Estimates, from a fitted model

Fe0.98Mn0.02F2 is known to have a room-temperature ML-estimated shear modulus μ of 31.0 GPa.

Os2P is known to have a room-temperature ML-estimated Debye characteristic temperature of 380 K.